Properties predicted by machine learning for possibly hypothetical materials:

| compound | symmetry | case | functional | ionization potential [eV] |
|---|---|---|---|---|
| Cs6U2Nb2RuO16 | P-1 | (102) surface, from the bulk band edges | ML-HSE06 hybrid DFT | 4.14 |
| monoclinic Ca2ZrTeO6 | No. 14 | (010) facet, from the bulk band edges | ML-HSE06 hybrid DFT | 5.78 |